These calculated values have been blurred a little, so none is exact

polar orthorhombic HfO2, first-neighbour pair formed by the La_Hf substitutional defect and one La atom in place of a host Hf atom; approximate HSE06; association energy for La_Hf(-1) + La_Hf(-1) → La_Hf–La_Hf(-2) -0.51 eV
bixbyite In2O3 (space group Ia-3), nearest-neighbour configuration of a single Mo atom replacing In and Sn substituting for In; approximate HSE06; charge-conserving binding energy for Mo_In(+1) + Sn_In(+1) → Mo_In–Sn_In(+2) -0.28 eV
3C-SiC (space group F-43m), Al at a Si site beside an Al atom occupying a Si site; approximate HSE06 (remark: Al_Si(0) may not be converged); complex binding energy, Al_Si(-1) + Al_Si(0) → Al_Si–Al_Si(-1) -0.2 eV
wurtzite GaN (space group P63mc), Li at a site normally held by Ga with Cd at a site normally held by Ga as its nearest neighbour; approximate HSE06; binding energy (positive if they attract) (Cd_Ga(-1) + Li_Ga(-2) → Cd_Ga–Li_Ga(-3)) -1.31 eV
zinc-blende GaAs, Si-on-As substitution with N at a site normally held by As as its nearest neighbour; approximate HSE06; binding energy (positive if they attract) (between neutral defects) -0.04 eV
Hf0.5Zr0.5O2 in hafnia's polar orthorhombic form, with Hf and Zr in alternate (001) planes, nearest-neighbour pair of the O vacancy and C occupying one O site; approximate HSE06; charge-neutral pair binding energy 3.11 eV
β-Ga2O3, S_O-Si_Ga complex; approximate HSE06 (remark: S_O–Si_Ga(+5) has rearranged away from the named sites; S_O–Si_Ga(+5) may not be converged; the host may rearrange around S_O–Si_Ga(+5); S_O(+4) may not be converged; the host may rearrange around S_O(+4)); fixed-charge binding energy for S_O(+4) + Si_Ga(+1) → S_O–Si_Ga(+5) -1.7 eV
α-quartz SiO2, S_O-Na_i complex; approximate HSE06 (remark: the host may rearrange around Na_i(-1)); defect-pair binding energy for S_O(0) + Na_i(-1) → S_O–Na_i(-1) 0.87 eV
diamond-cubic Ge (space group Fd-3m), nearest-neighbor pair of a H atom at an interstitial site and a Si_Ge substitution; approximate HSE06; charge-conserving binding energy for Si_Ge(0) + H_i(+1) → Si_Ge–H_i(+1) -0.06 eV
monoclinic ZrO2, C atom occupying an O site next to a Ge atom occupying a Zr site; approximate HSE06; pair binding energy at total charge +2 3.13 eV
w-AlN, nearest-neighbor pair of interstitial hydrogen and titanium in place of one aluminum atom; approximate HSE06; defect-pair binding energy for Ti_Al(-1) + H_i(-1) → Ti_Al–H_i(-2) -0.23 eV
corundum (Al2O3), Ga on Al's site next to Mg on Al's site; approximate HSE06 (remark: some electrons of Ga_Al–Mg_Al(-3) may be the host's own; some electrons of Ga_Al(-2) may be the host's own); binding energy (positive if they attract) (Fermi level at the conduction band's bottom) -0.66 eV
diamond cubic Si, Zn on Si's site next to interstitial Cr; approximate HSE06; charge-conserving binding energy for Zn_Si(0) + Cr_i(+1) → Zn_Si–Cr_i(+1) 2 eV
molybdenite (MoS2) (space group P63/mmc), complex of carbon in place of one sulfur atom and nitrogen substituting for sulfur; approximate HSE06; binding energy for C_S(0) + N_S(-1) → C_S–N_S(-1) 0.57 eV
InGaZnO4 (space group P2/m), complex of aluminum substituting for gallium and a vacant indium site, an ordered alloy; approximate HSE06 (remark: Al_Ga–v_In can rearrange into a lower defect); association energy for Al_Ga(0) + v_In(-3) → Al_Ga–v_In(-3) 0.32 eV
fluorite CaF2, single Na atom replacing Ca and the H_i defect side by side; approximate HSE06; pair binding energy (Na_Ca(-1) + H_i(+1) → Na_Ca–H_i(0)) 0.89 eV